# Surrogate-model predictions for real and hypothetical materials (not simulated directly)

[ML-r2SCAN with HSE06's shift] Ge29.5Sn2.3Ta1.3O66.9 glass (remark: a learned potential made the glass; this method failed a lab check): index of refraction at 633 nm = 1.686
[ML-r²SCAN] PdV2Cu9 (#123): elastic stiffness constant C13 = 136 GPa
[ML-r²SCAN] Ca4MgSi2N6 (#70), at 300 kelvin: median free path of the heat carriers = 4.3 nm
[ML-r2SCAN+rVV10 shifted to the HSE06 gap] MnOsCl6 (#12): estimated absorption onset energy minus bandgap = 0.101 eV